Output of a DFT surrogate (not first-principles results):

Formula & Space group & Case & Functional & Remark & Result \\
\hline
YAl$_{2}$InO$_{6}$ & R3 & - & ML-r2SCAN+U & - & effective mass of a hole (m*$_{h}$) 3.7 m0 \\
La(111) on LaAlO3(10−14) (rhombohedral perovskite structure) & - & - & ML-r2SCAN+rVV10 & this method failed a lab check & interfacial work of separation 1.61 J/m² \\
titanium & P6$_{3}$/mmc & dilute S impurity & ML-r²SCAN & - & solution energy E$_{sol}$ (elemental solute reference) -1.33 eV \\
Zr$_{2}$Os$_{3}$In(11-26) surface & R-3m & - & ML-r²SCAN & - & work function 4.09 eV \\
LiZn$_{2}$B$_{2}$O$_{6}$ & R3c & - & ML-r²SCAN & - & shear modulus μ 28.0 GPa \\
Ag$_{2}$InAlO$_{4}$ & P-3m1 & Sn$_{In}$ & ML-HSE & further charges may be stable & (0/+1) level relative to the valence band maximum 1.99 eV \\
Y$_{2}$Cu$_{7}$Sn$_{3}$ & P2/m & - & ML-r²SCAN & - & shear modulus μ 45.2 GPa \\
In2Te5 & C2/m & In and Te on each other's sites, charge: 0 & ML-r2SCAN+rVV10 & - & energy cost of swapping two nearby atoms 1.52 eV \\
C$_{18}$H$_{14}$F$_{4}$V$_{2}$O$_{2}$ & P-1 & - & ML-r2SCAN+rVV10 & - & effective mass of a hole (m*$_{h}$) 18.8 m0 \\
Bi24SnGeO40 & P23 & (100) surface, from the bulk band edges & ML-HSE & - & ionization potential (IP) 5.89 eV \\
K$_{4}$FeTe$_{3}$ & Cmc2$_{1}$ & W$_{Te}$, in the growth limit that most favours this defect & ML-r2SCAN with HSE06 band edges & further charges may be stable & ΔH$_{f}$ (E$_{F}$ = E$_{VBM}$ + E$_{g}$/2) 5.23 eV \\
HgZn3Se4 & P-43m & - & ML-GW (G0W0@r2SCAN) & - & estimated E$_{gap}$ 1.75 eV \\
Pb3TiO5 & Pmm2 & (100) surface, from the bulk band edges & ML-HSE & - & ionization potential (IP) 5.26 eV \\
film of trigonal MgI$_{2}$(01-11) on L12 NbRh$_{3}$(100) & - & - & ML-r2SCAN+rVV10 & this method failed a lab check & interfacial work of separation 1.56 J/m² \\
Os$_{3}$Ge$_{7}$ & Im-3m & - & ML-r²SCAN & - & shear modulus μ 50 GPa \\
ZnGaAlTeS$_{3}$ & P1 & - & ML-r2SCAN and r2SCAN+rVV10 & - & high-frequency dielectric constant ε$_{∞}$ 5.85 \\